These calculated values have been blurred a little, so none is exact.

Result for a rhombohedral Ba2PCl (10-14)/cubic Mg3NF3 (100) stack, approximate r2SCAN+rVV10 with HSE06 band edges level, Ec(Ba2PCl) - Ec(Mg3NF3): about -1.56 eV.
The approximate r2SCAN+rVV10 with HSE06 band edges value of the Ec(HgCdO2) - Ec(Bi2Se3) for a monoclinic HgCdO2 (100)/rhombohedral bismuth selenide (0001) stack is about 1.3 eV.
The Ec(HfSe2) - Ec(CaMg2Bi2) for a trigonal hafnium diselenide (0001)/trigonal CaMg2Bi2 (0001) stack, according to approximate r2SCAN+rVV10 with HSE06 band edges, is about -0.77 eV.
As for a tetragonal lead titanate (100)/cubic gallium antimonide (110) stack, the Ec(PbTiO3) - Ec(GaSb) with approximate r2SCAN+rVV10 with HSE06 band edges comes out at about 0.49 eV.
